Q: What does an ML model of the study of a defect (r2SCAN, against HSE06's band edges, with one trapped carrier's self-interaction removed) give for a titanium dopant on a tantalum site in monoclinic ScTaO<sub>4</sub> (space group P2/c) (remark: further charges may be stable)?
A: The energy of formation of the defect with the Fermi energy at the gap centre, in the growth limit that favours it is 0.0 eV.

Task: estimate the ML-r2SCAN with HSE06 band edges result for a palladium dopant on a germanium site in rhombohedral ZnGeO<sub>3</sub> (space group R-3) (optimal growth conditions for forming the defect) (remark: further charges may be stable).
Answer: defect formation energy with E<sub>F</sub> halfway between the VBM and CBM 0.9 eV

Q: What does an ML model of the study of a defect (r2SCAN+rVV10, against HSE06's band edges, with one trapped carrier's self-interaction removed) give for hydrogen at an interstitial site in monoclinic SiSeS (space group P2<sub>1</sub>/c) (remark: further charges may be stable)?
A: The energy of formation of the defect with the Fermi energy at the gap centre, in the growth limit that favours it is 1.8 eV.

Q: What does ML-r2SCAN+rVV10 with HSE06 band edges give for hydrogen at an interstitial site in tetragonal Na<sub>2</sub>ZnGeTe<sub>4</sub> (space group I-4) (optimal growth conditions for forming the defect) (remark: further charges may be stable)?
A: The defect formation energy with E<sub>F</sub> halfway between the VBM and CBM is 1.6 eV.

Task: estimate the ML-r2SCAN with HSE06 band edges result for interstitial Cd in NH4Cd2F5 (space group P21/m) (in the growth that favours it most) (remark: further charges may be stable).
Answer: defect formation energy with E<sub>F</sub> halfway between the VBM and CBM 0.5 eV

Q: What does ML-r2SCAN with HSE06 band edges give for a nitrogen dopant on an arsenic site in cubic CoAs<sub>3</sub> (space group Im-3) (optimal growth conditions for forming the defect) (remark: further charges may be stable)?
A: The defect formation energy with E<sub>F</sub> halfway between the VBM and CBM is 3.7 eV.

Q: What does ML-r2SCAN+rVV10 with HSE06 band edges give for Fe on In's site in In7AlP8 (space group F-43m) (in the growth that favours it most) (remark: further charges may be stable)?
A: The defect formation energy with E<sub>F</sub> halfway between the VBM and CBM is 1.5 eV.

Task: estimate the ML-r2SCAN+rVV10 with HSE06 band edges result for a fluorine dopant on a selenium site in monoclinic Ga<sub>2</sub>Se<sub>3</sub> (space group Cc) (optimal growth conditions for forming the defect) (remark: further charges may be stable).
Answer: defect formation energy with E<sub>F</sub> halfway between the VBM and CBM 1.1 eV

Q: What does ML-r2SCAN with HSE06 band edges give for Cl on O's site in TiO2 (space group I41/amd) (in the growth that favours it most) (remark: further charges may be stable)?
A: The defect formation energy with E<sub>F</sub> halfway between the VBM and CBM is 0.1 eV.

Q: What does an ML model of the study of a defect (r2SCAN+rVV10, against HSE06's band edges) give for sodium at an interstitial site in orthorhombic Nd<sub>2</sub>HfS<sub>5</sub> (space group Pnma) (remark: further charges may be stable)?
A: The energy of formation of the defect with the Fermi energy at the gap centre, in the growth limit that favours it is 1.1 eV.

Task: estimate the ML-r2SCAN with HSE06 band edges result for an aluminum self-interstitial in hexagonal AlF<sub>3</sub> (space group P6<sub>3</sub>/m) (optimal growth conditions for forming the defect) (remark: further charges may be stable).
Answer: defect formation energy with E<sub>F</sub> halfway between the VBM and CBM 0.5 eV

Task: estimate the ML-r2SCAN with HSE06 band edges result for O on P's site in HgPbP14 (space group Pnma) (in the growth that favours it most) (remark: further charges may be stable).
Answer: defect formation energy with E<sub>F</sub> halfway between the VBM and CBM 1.5 eV

Task: estimate the ML model of the study of a defect (r2SCAN+rVV10, against HSE06's band edges) result for an antimony dopant on a silicon site in tetragonal MgZnSi<sub>2</sub>As<sub>4</sub> (space group I4<sub>1</sub>/amd) (remark: further charges may be stable).
Answer: energy of formation of the defect with the Fermi energy at the gap centre, in the growth limit that favours it 1.0 eV

Q: What does ML-r2SCAN with HSE06 band edges give for a magnesium dopant on an aluminum site in cubic AlP (space group F-43m) (optimal growth conditions for forming the defect) (remark: further charges may be stable)?
A: The defect formation energy with E<sub>F</sub> halfway between the VBM and CBM is 0.8 eV.

Task: estimate the ML model of the study of a defect (r2SCAN, against HSE06's band edges) result for a tin dopant on a bismuth site in orthorhombic Bi<sub>2</sub>MgO<sub>5</sub> (space group Pbca) (remark: further charges may be stable).
Answer: energy of formation of the defect with the Fermi energy at the gap centre, in the growth limit that favours it 1.5 eV

Task: estimate the ML-r2SCAN+rVV10 with HSE06 band edges result for hydrogen at an interstitial site in tetragonal BaPdS (space group I4<sub>1</sub>md) (optimal growth conditions for forming the defect) (remark: further charges may be stable).
Answer: defect formation energy with E<sub>F</sub> halfway between the VBM and CBM 1.1 eV

Q: What does ML-r2SCAN with HSE06 band edges give for a fluorine dopant on an oxygen site in monoclinic CuNb<sub>3</sub>O<sub>8</sub> (space group P2<sub>1</sub>/c) (optimal growth conditions for forming the defect) (remark: further charges may be stable)?
A: The defect formation energy with E<sub>F</sub> halfway between the VBM and CBM is 1.2 eV.

Task: estimate the ML-r2SCAN with HSE06 band edges result for a vacancy on the arsenic sublattice in sperrylite (PtAs<sub>2</sub>) (optimal growth conditions for forming the defect) (remark: further charges may be stable).
Answer: defect formation energy with E<sub>F</sub> halfway between the VBM and CBM 2.3 eV

Q: What does ML-r2SCAN with HSE06 band edges give for a carbon dopant on a calcium site in tetragonal Ca<sub>3</sub>BN<sub>3</sub> (space group P4/mmm) (optimal growth conditions for forming the defect) (remark: further charges may be stable)?
A: The defect formation energy with E<sub>F</sub> halfway between the VBM and CBM is 2.7 eV.

Task: estimate the ML-r2SCAN with HSE06 band edges result for hydrogen at an interstitial site in orthorhombic BaMgF<sub>4</sub> (space group Cmc2<sub>1</sub>) (optimal growth conditions for forming the defect) (remark: further charges may be stable).
Answer: defect formation energy with E<sub>F</sub> halfway between the VBM and CBM 1.1 eV

Q: What does ML-r2SCAN with HSE06 band edges give for a chlorine dopant on an oxygen site in rhombohedral Ba<sub>2</sub>Zr<sub>7</sub>O<sub>16</sub> (space group R-3) (optimal growth conditions for forming the defect) (remark: further charges may be stable)?
A: The defect formation energy with E<sub>F</sub> halfway between the VBM and CBM is 1.1 eV.

Task: estimate the ML model of the study of a defect (r2SCAN, against HSE06's band edges) result for a mercury dopant on a vanadium site in cubic TiV<sub>2</sub>O<sub>7</sub> (space group Pa-3) (remark: further charges may be stable).
Answer: energy of formation of the defect with the Fermi energy at the gap centre, in the growth limit that favours it 4.5 eV

Task: estimate the ML-r2SCAN+rVV10 with HSE06 band edges result for hydrogen at an interstitial site in tetragonal K<sub>4</sub>Ru<sub>2</sub>OCl<sub>10</sub> (space group I4/mmm) (optimal growth conditions for forming the defect) (remark: further charges may be stable).
Answer: defect formation energy with E<sub>F</sub> halfway between the VBM and CBM 0.6 eV

Task: estimate the ML-r2SCAN with HSE06 band edges result for a carbon dopant on an arsenic site in trigonal Ca<sub>3</sub>Cu<sub>2</sub>Zn<sub>2</sub>As<sub>4</sub> (space group P-3m1) (optimal growth conditions for forming the defect) (remark: further charges may be stable).
Answer: defect formation energy with E<sub>F</sub> halfway between the VBM and CBM 1.8 eV

Task: estimate the ML model of the study of a defect (r2SCAN, against HSE06's band edges) result for Fe on Ga's site in Ga3BiSe4S (space group P4) (remark: further charges may be stable).
Answer: energy of formation of the defect with the Fermi energy at the gap centre, in the growth limit that favours it 0.5 eV

Task: estimate the ML-r2SCAN+rVV10 with HSE06 band edges result for an oxygen dopant on a selenium site in orthorhombic Ge<sub>2</sub>SeTe (space group Pmc2<sub>1</sub>) (optimal growth conditions for forming the defect) (remark: further charges may be stable).
Answer: defect formation energy with E<sub>F</sub> halfway between the VBM and CBM 1.0 eV

Task: estimate the ML-r2SCAN with HSE06 band edges result for a vacancy on the silver sublattice in orthorhombic LaAgTe<sub>2</sub> (space group Pnma) (optimal growth conditions for forming the defect) (remark: further charges may be stable).
Answer: defect formation energy with E<sub>F</sub> halfway between the VBM and CBM -0.1 eV

Q: What does ML-r2SCAN with HSE06 band edges give for a zinc dopant on an yttrium site in orthorhombic Y<sub>2</sub>Mo<sub>3</sub>O<sub>12</sub> (space group Pba2) (optimal growth conditions for forming the defect) (remark: further charges may be stable)?
A: The defect formation energy with E<sub>F</sub> halfway between the VBM and CBM is 1.5 eV.

Q: What does ML-r2SCAN with HSE06 band edges give for a fluorine self-interstitial in monoclinic Ca<sub>3</sub>Lu<sub>3</sub>MgF<sub>17</sub> (space group P2<sub>1</sub>) (optimal growth conditions for forming the defect) (remark: further charges may be stable)?
A: The defect formation energy with E<sub>F</sub> halfway between the VBM and CBM is -1.0 eV.

Task: estimate the ML model of the study of a defect (r2SCAN+rVV10, against HSE06's band edges) result for hydrogen at an interstitial site in monoclinic GaTe (space group C2/m) (remark: further charges may be stable).
Answer: energy of formation of the defect with the Fermi energy at the gap centre, in the growth limit that favours it 1.6 eV

Q: What does ML-r2SCAN with HSE06 band edges give for antisite zinc on the sulfur sublattice in cubic Zn<sub>3</sub>BeS<sub>4</sub> (space group P-43m) (optimal growth conditions for forming the defect) (remark: further charges may be stable)?
A: The defect formation energy with E<sub>F</sub> halfway between the VBM and CBM is 3.1 eV.